## rhombohedral Hf1 N4 Ta3 [R-3m]
ML-r2SCAN results
transverse sound velocity: 3.25 km/s

## tetragonal Er1 Ga2 Mo1 Nb6 Si3 [P4/nmm]
ML-r2SCAN results
transverse sound velocity: 3.29 km/s

## Hf2MgAg [P-1]
ML-r2SCAN results
transverse sound velocity: 2.02 km/s

## tetragonal La1 O2 [I41/amd]
ML-r2SCAN results
transverse sound velocity: 2.50 km/s